Surrogate-model predictions

ML-hybrid DFT (HSE06) run on GaInO₄Zn (P2/m, No. 10), Fe_Zn–Sc_Ga complex, ordered alloy finished: pair binding energy (Fermi level at the conduction band minimum, isolated defects minus complex) = 0.1 eV
estimated hybrid DFT (HSE06) run on monoclinic HfO₂, Crᵢ–Niᵢ complex finished: pair binding energy (Crᵢ••• + Niᵢ•• ⇌ (Crᵢ–Niᵢ)•••••, isolated defects minus complex) = -1.11 eV
ML-predicted hybrid DFT (HSE06) run on beta-Ga₂O₃ (C2/m, No. 12), Mo_Ga–Mnᵢ complex finished: pair binding energy (Mo_Ga•• + Mnᵢ•• ⇌ (Mo_Ga–Mnᵢ)••••, isolated defects minus complex) = -1.26 eV
estimated hybrid DFT (HSE06) run on diamond cubic Si (Fd3̄m, No. 227), Hᵢ–Liᵢ complex finished: pair binding energy (Fermi level in the middle of the gap, isolated defects minus complex) = 0.64 eV
ML-predicted hybrid DFT (HSE06) run on monoclinic O₂Zr (P2₁/c, No. 14), La_Zr–Beᵢ complex finished: pair binding energy (Fermi level in the middle of the gap, isolated defects minus complex) = 0.62 eV
ML-estimated hybrid DFT (HSE06) run on low quartz (O₂Si), F_O–Na_Si complex finished: pair binding energy (neutral pair from neutral constituents, isolated defects minus complex) = 7.05 eV
estimated hybrid DFT (HSE06) run on diamond-cubic Ge, Ag_Ge–S_Ge complex finished: pair binding energy (neutral pair from neutral constituents, isolated defects minus complex) = 2.09 eV
ML-predicted hybrid DFT (HSE06) run on B4 OZn, I_O–Hᵢ complex finished: pair binding energy (neutral pair from neutral constituents, isolated defects minus complex) = -0.43 eV